Properties predicted by machine learning (not simulated directly).

Q: What does ML-r2SCAN give for dilute-limit Ni incorporation in Zn (space group No. 225)?
A: The enthalpy of solution from the pure element is -0.30 eV.

Task: estimate the ML-r2SCAN result for Na4 O5 Te1 (space group No. 2).
Answer: effective mass of a hole (m*h) 18.3 m0

Task: estimate the ML-r2SCAN result for amorphous La76Ti17Nb7 oxide (remark: a learned potential made the glass).
Answer: low-frequency dielectric constant 25.3

Q: What does an ML model of the study of adsorption in HSE06+D4 (starting from r²SCAN's structures) give for an Ag3 Pd1(101) slab (space group No. 139)?
A: The HSE06-D4 adsorption energy of CO is -1.34 eV.

Task: estimate the ML-r2SCAN result for a Ga2 Ir3 Si1(0001) slab (space group No. 164).
Answer: vacuum work function 4.87 eV

Q: What does ML-HSE06 give for an Ag1 Cr2 N1 Nb4 O23 Si2(101) slab (space group No. 81) (from the bulk band edges)?
A: The ionisation energy is 8.83 eV.

Q: What does ML-r2SCAN give for Cu2 Ge1 Y1 (space group No. 225)?
A: The electrical resistivity at 300 K is 23.5 micro-ohm cm.

Task: estimate the ML-r2SCAN result for Al7 Sr1 (space group No. 225).
Answer: heat of formation 0.03 eV atom⁻¹

Q: What does ML-r2SCAN give for AlV on amorphous HfSiO4 (remark: a learned potential made the glass; this method failed a lab check)?
A: The gate electrode EWF is 3.98 eV.

Q: What does an ML model of a dielectric-dependent hybrid+SOC give for the interface of Ca0.5Pb0.5ZrO3 with PbZr0.25Ti0.75O3, pseudomorphic on YScO3(001) (remark: this method failed a lab check)?
A: The electron barrier from the first layer into the second layer is -1.99 eV.

Q: What does ML-r2SCAN give for Ca2 Se4 Ti1 (space group No. 4)?
A: The effective mass of electrons is 1.96 m0.

Q: What does ML-HSE06 give for Ag1 Ca2 Fe1 O3 Te1 (space group No. 129)?
A: The predicted electronic band gap is 1.60 eV.